Crystal	Symmetry	System	Theory	Remark	Result
monoclinic BaBiO3 (10-1) on orthorhombic BiGaO3 (001)	-	-	ML-r²SCAN+rVV10	this method failed a lab check	work of separation (WoS) 1.50 J/m²
Mg3P3N7	R3, rhombohedral	-	ML-HSE06	-	electronic part of the relative permittivity (ε_el) 3.84
PbNb2O6	I-43m	(110) surface	an ML model of the study of adsorption in HSE06+D4 (starting from r²SCAN+rVV10's structures)	-	H adsorption energy (HSE06+D4) 0.11 eV
melt-quenched amorphous Hf-La-W-O-N (cation ratio Hf:La:W = 34:34:32, N/(N+O) = 0.22)	-	-	ML-r²SCAN+rVV10	a learned potential made the glass	Young's modulus E 91 GPa
BaLi18Th6Mg2Zr15N36	P-1, triclinic	-	ML-HSE06	-	predicted energy band gap 2.28 eV
amorphous Ti74Hf26 oxynitride with 20% N	-	-	ML-r²SCAN with HSE06's shift	a learned potential made the glass; this method failed a lab check	predicted Tauc-plot optical bandgap 3.38 eV
intermetallic CaAg2Al3(30-31)	P6/mmm, hexagonal	-	ML-r2SCAN	-	WF 3.96 eV
KLu(CO3)2	C2/c, monoclinic	interstitial lutetium	an ML model of the study of a defect (r²SCAN, against HSE06's band edges)	further charges may be stable	defect formation energy (DFE) with E_F at the center of the band gap, under defect-favoring growth conditions 5.39 eV